Estimated by a model fitted to DFT

Calculations on a film of Fe(110) on MgTe2(110) with ML-predicted r2SCAN+rVV10 (remark: this method failed a lab check: work of separation) yield a work of separation of 1.87 J/m². Calculations on Fm-3m Cu(111) on Pnma Ca2Si(100) with ML-predicted r2SCAN+rVV10 (remark: this method failed a lab check: work of separation) yield a work of separation of 1.44 J/m². Calculations on P63/mmc Ru(10-10) on Im-3m Na(110) with ML-predicted r2SCAN+rVV10 yield a work of separation of 1.8 J/m². Calculations on a film of CdCN2(11-20) on CsPbCl3(110) with ML-predicted r2SCAN+rVV10 yield a work of separation of 0.41 J/m². Calculations on a film of Al(110) on Cu2S(100) with ML-predicted r2SCAN+rVV10 (remark: this method failed a lab check: work of separation) yield a work of separation of 1.25 J/m². Calculations on a film of WN(10-10) on Mg2PN3(100) with ML-predicted r2SCAN+rVV10 (remark: this method failed a lab check: work of separation) yield a work of separation of 0.8 J/m². Calculations on a film of BaSrTi2O6(100) [perovskite (110)] on Cu3NbS4(110) with ML-predicted r2SCAN+rVV10 yield a work of separation of 1.19 J/m². Calculations on a film of TiAl(101) on BaMg2P2(0001) with ML-predicted r2SCAN+rVV10 (remark: this method failed a lab check: work of separation) yield a work of separation of 1.41 J/m². Calculations on a film of Nb3B4(001) on CuInSe2(110) with ML-predicted r2SCAN+rVV10 (remark: this method failed a lab check: work of separation) yield a work of separation of 2.41 J/m². Calculations on a film of FeP2(001) on FeSe2(010) with ML-predicted r2SCAN+rVV10 yield a work of separation of 1.8 J/m². Calculations on a film of W5Si3(100) on Ta2Si(101) with ML-predicted r2SCAN+rVV10 yield a work of separation of 3.73 J/m². With ML-predicted r2SCAN+rVV10, we obtain for Nb(110) on BaO(110) (rock salt structure) (remark: this method failed a lab check: a work of adhesion's change between two substrates) a work of separation of 1.71 J/m². Calculations on a film of Ti5Si4(001) on V3B2(100) with ML-predicted r2SCAN+rVV10 yield a work of separation of 5.04 J/m². Calculations on Pm-3m PrMg(110) on P4/mbm YB4(100) with ML-predicted r2SCAN+rVV10 yield a work of separation of 2.29 J/m². With ML-predicted r2SCAN+rVV10, we obtain for a film of Cr3C(010) on OsAs2(010) (remark: this method failed a lab check: work of separation) a work of separation of 3.94 J/m². Calculations on the Zr(0001)–LaOBr(001) interface with ML-predicted r2SCAN+rVV10 (remark: this method failed a lab check: a work of adhesion's change between two substrates) yield a work of separation of 0.8 J/m². Calculations on a film of Ti2AlN(0001) on Zr3GeO8(001) with ML-predicted r2SCAN+rVV10 (remark: this method failed a lab check: work of separation) yield a work of separation of 4.17 J/m². With ML-predicted r2SCAN+rVV10, we obtain for a film of Y2C3(100) on LaOCl(001) (remark: this method failed a lab check: work of separation) a work of separation of 0.73 J/m². Calculations on a film of ThTe(110) on Ti2Se(110) with ML-predicted r2SCAN+rVV10 yield a work of separation of 2.09 J/m². With ML-predicted r2SCAN+rVV10, we obtain for the Zr(0001)–Li2CO3(001) interface (remark: this method failed a lab check: a work of adhesion's change between two substrates) a work of separation of 0.62 J/m². Calculations on a film of TiN(100) on BaAgP(10-12) with ML-predicted r2SCAN+rVV10 (remark: this method failed a lab check: work of separation) yield a work of separation of 0.88 J/m². Calculations on a film of Li(100) on FeP2(101) with ML-predicted r2SCAN+rVV10 (remark: this method failed a lab check: work of separation) yield a work of separation of 2.34 J/m². Calculations on the CuAu(101)–MgF2(101) interface with ML-predicted r2SCAN+rVV10 (remark: this method failed a lab check: a work of adhesion's change between two substrates) yield a work of separation of 0.49 J/m². With ML-predicted r2SCAN+rVV10, we obtain for a film of AuSn4(001) on Zr(10-11) a work of separation of 2.89 J/m².